Machine-learning estimates, not calculations

monoclinic HfO2, S on O's site next to Y on Hf's site; ML-estimated HSE06; fixed-charge binding energy for S_O(+6) + Y_Hf(-1) → S_O–Y_Hf(+5): 1.65 eV
HfZrO4 (Pc), Sr substituting for Hf next to W in place of one Hf atom, an ordered alloy; estimated HSE06; complex binding energy for total charge -5: -0.58 eV
α-quartz SiO2, complex of a K interstitial and an extra, interstitial K atom; surrogate HSE06; pair binding energy (K_i(-1) + K_i(+1) → K_i–K_i(0)): 2.11 eV
α-Al2O3, nearest-neighbour pair of one Be atom in an interstitial position and substitutional Zr on the Al site; ML-estimated HSE06; binding energy (positive if they attract) (Zr_Al(0) + Be_i(0) → Zr_Al–Be_i(0)): 1.36 eV
wurtzite GaN (P63mc), In at a Ga site paired with Y in place of one Ga atom; surrogate HSE06; pair binding energy for a Fermi level at the conduction band's bottom: -0.05 eV
β-Ga2O3, complex of rhenium on the gallium site and a Zn_Ga substitution; ML-estimated HSE06; energy lowering upon pairing, Re_Ga(+1) + Zn_Ga(-1) → Re_Ga–Zn_Ga(0): 0.51 eV
bixbyite In2O3, complex of the Sn_In substitutional defect and a single Sr atom replacing In at nearest-neighbour separation; ML-predicted HSE06; energy gain upon Sn_In(+1) + Sr_In(-1) → Sn_In–Sr_In(0): 0.47 eV
diamond cubic Si (Fd-3m), Al_Si substitution next to a palladium atom occupying a silicon site; ML-HSE06; complex binding energy with E_F at the valence band's top: 1.25 eV
4H-SiC, F_C-S_C pair; ML-estimated HSE06; binding energy (positive if they attract) (F_C(+1) + S_C(0) → F_C–S_C(+1)): 1.61 eV
bulk 2H-MoS2, Ge substituting for Mo paired with Ti at a Mo site; estimated HSE06; association energy for Ge_Mo(0) + Ti_Mo(-1) → Ge_Mo–Ti_Mo(-1): 0.17 eV
wurtzite AlN (P63mc), one Be atom in place of a host Al atom with the Fe_Al substitutional defect as its nearest neighbour; ML-estimated HSE06; binding energy (positive if they attract) (Be_Al(0) + Fe_Al(0) → Be_Al–Fe_Al(0)): 0.29 eV
β-Si3N4, nearest-neighbor pair of a Te atom occupying a N site and Mg on the Si site; surrogate HSE06; reaction energy gain for Mg_Si(0) + Te_N(+2) → Mg_Si–Te_N(+2): 4.1 eV
SiGe, ordered as zinc blende (the real alloy is random), Lu on Ge's site next to Sb on Si's site; surrogate HSE06; binding energy, neutral complex from neutral partners: 1.49 eV
monoclinic ZrO2 (P21/c), Ge_Zr-P_O pair; ML-predicted HSE06; binding energy (positive if they attract) (Ge_Zr(0) + P_O(+7) → Ge_Zr–P_O(+7)): 1.47 eV
In0.5Ga0.5As, with In and Ga in alternate (001) planes (the real alloy is mostly random), B on Ga's site next to Ga on In's site; ML-predicted HSE06; binding energy with the Fermi level at mid-gap: -0.04 eV
B4 ZnO, bromine substituting for oxygen paired with tellurium in place of one oxygen atom; estimated HSE06; charge-conserving binding energy for Br_O(+1) + Te_O(+1) → Br_O–Te_O(+2): -0.14 eV